Calculated results with some random noise added

wurtzite ZnO (P63mc), Ag_Zn substitutional defect as a nearest neighbour of the N_O substitutional defect by approximate HSE06 => association energy for Ag_Zn(-1) + N_O(0) → Ag_Zn–N_O(-1) 0.73 eV
InGaZnO4 (P2/m), N on O's site next to W on In's site, an ordered alloy by approximate HSE06 (remark: N_O–W_In(+7) has rearranged away from the named sites; N_O–W_In(+7) may not be converged; N_O–W_In(+5) is lower with its parts further apart; the host may rearrange around N_O–W_In(+5); N_O–W_In(+5) may not be converged) => E(+7/+5) − E_VBM 0.09 eV
monoclinic HfO2 (P21/c), O_i interstitial beside titanium substituting for hafnium by approximate HSE06 => E(-2/-3) − E_VBM 3.96 eV
wurtzite GaN, B_Ga-Li_Ga complex by approximate HSE06 => fixed-charge binding energy (q = -1) 0.28 eV
Hf0.5Zr0.5O2 in hafnia's polar orthorhombic form, with Hf and Zr in alternate (001) planes, La on Hf's site next to Y on Hf's site by approximate HSE06 => reaction energy gain for La_Hf(-1) + Y_Hf(-1) → La_Hf–Y_Hf(-2) 0.12 eV
bixbyite In2O3, nearest-neighbor pair of molybdenum in place of one indium atom and carbon replacing an oxygen atom by approximate HSE06 (remark: a level of C_O–Mo_In may be missing; at or just beyond a band edge in HSE06) => +1/0 level relative to the VBM 2.78 eV
SiGe, ordered as zinc blende (the real alloy is random), single Sb atom replacing Si next to a vacancy left by a missing Ge atom by approximate HSE06 (remark: Sb_Si–v_Ge(-1) can rearrange into a lower defect; Sb_Si–v_Ge(-2) can rearrange into a lower defect; Sb_Si–v_Ge can rearrange into a lower defect) => distance of the -1/-2 level below the conduction band -0.03 eV
wurtzite AlN (P63mc), Y at a site normally held by Al next to Si at a site normally held by Al by approximate HSE06 => Fermi-level-dependent binding energy at the conduction band's bottom 0.79 eV
hexagonal La2O3, aluminum on the lanthanum site paired with a hydrogen atom at an interstitial site by approximate HSE06 => binding energy of the +1 complex 0.93 eV
silicon, C-on-Si substitution adjacent to the H_i defect by approximate HSE06 => association energy for C_Si(0) + H_i(+1) → C_Si–H_i(+1) 0.55 eV
low quartz (SiO2), Sn at a Si site paired with a F_i interstitial by approximate HSE06 (remark: Sn_Si–F_i can rearrange into a lower defect; F_i can rearrange into a lower defect) => complex binding energy with E_F at mid-gap 1.16 eV
4H-SiC, complex of Sc occupying one Si site and one Ga atom in place of a host Si atom at nearest-neighbour separation by approximate HSE06 => binding energy (positive if they attract) (Fermi level at the conduction band's bottom) -0.66 eV
rock-salt MgO, +2 state of mobile interstitial Hf, unpaired electrons: 2 by approximate r2SCAN (remark: If the spin changes on the way, to 0 unpaired electrons, the barrier in r2SCAN could be as low as 0.82 eV; If the spin changes on the way, to 0 unpaired electrons, the barrier in HSE06 could be as low as 0.78 eV) => energy barrier for diffusion (excluding formation) (in all three dimensions) 1.26 eV
cubic Y2O3 (Ia-3), N_O-Si_Y pair by approximate HSE06 => binding energy of the -2 complex 0.61 eV
β-Si3N4, Al substituting for Si paired with substitutional B on the Si site at nearest-neighbour distance by approximate HSE06 => transition level above valence band (0/-1) 0.95 eV
beta-Ga2O3, single Ga vacancy immediately neighbouring one Al atom in place of a host Ga atom by approximate HSE06 (remark: Al_Ga–v_Ga can rearrange into a lower defect; v_Ga can rearrange into a lower defect) => binding energy of the pair in charge state -3 0.15 eV
TiO2 (P42/mnm), Ru in interstitial configuration in the +2 charge state, rutile by approximate r2SCAN (remark: The test that the top is a first-order saddle didn't settle) => migration barrier (along [0 0 1]) 2.19 eV
rhombohedral LaAlO3 (R-3c), nearest-neighbor pair of a hydrogen atom at an interstitial site and a hydrogen interstitial by approximate HSE06 (remark: at or just beyond a band edge in HSE06) => distance of the 0/-2 level below the conduction band -0.12 eV
2H-WS2 (P63/mmc), O substituting for S and substitutional N on the S site side by side by approximate HSE06 (remark: N_S–O_S(0) has its parts in two layers) => binding energy with the Fermi level at the valence band's top 0.11 eV
cuprite Cu2O, N on O's site next to N on O's site by approximate HSE06 => binding energy (positive if they attract) (N_O(-1) + N_O(0) → N_O–N_O(-1)) 0.47 eV
monoclinic ZrO2, Ga_Zr-Ta_Zr pair by approximate HSE06 => fixed-charge binding energy (q = +1) 0.42 eV
MoS2, N(S) diffusing via V(S) in the -1 charge state, bulk 2H, unpaired electrons: 2 by approximate HSE06 => hopping barrier for long-range diffusion (within the (0 0 1) plane) 2.78 eV
BN (P63/mmc), Au(i) in charge state -1, hexagonal by approximate r2SCAN => rate-limiting migration barrier (within the (0 0 1) plane) 0.27 eV
zinc-blende GaP, 1NN complex of the P vacancy with S substituting for P by approximate HSE06 (remark: S_P–v_P(-2) can rearrange into a lower defect; S_P–v_P can rearrange into a lower defect; v_P(-3) can rearrange into a lower defect; v_P can rearrange into a lower defect; a lower state of v_P(-3) may be missing) => binding energy (positive if they attract) (S_P(+1) + v_P(-3) → S_P–v_P(-2)) 1.09 eV